Crystal	Functional	Remark	φ_Bn [eV]
TaIr/O-terminated diamond(001) contact	ML-r2SCAN with HSE06 band edges	this method failed a lab check	3.3
MnAs/SiGe(001) contact	ML-r2SCAN with HSE06 band edges	this method failed a lab check	0.6
LaGe/AlN(10-10) contact	ML-r2SCAN with HSE06 band edges	this method failed a lab check	2.4
Fe/SiGe(110) contact	ML-r2SCAN with HSE06 band edges	this method failed a lab check	0.6